Estimates, from a fitted model

For each compound: ML-estimated average volume per atom [Å³]; ML-estimated formation enthalpy [eV per atom]
N2Na3O9SbZr4 13.2, -2.63
Ge2KLiO5 13.8, -2.12
GdN0.98P0.02 15.5, -1.77
HfAl2O5 10.7, -3.58
Eu8Hf4I9N7 26, -1.71
BHC3BrO2 14.1, -0.75
Ca4Ge6Pb6Cl2O21 (P63/m) 15.7, -2.03
K3IrO3F 17.7, -1.74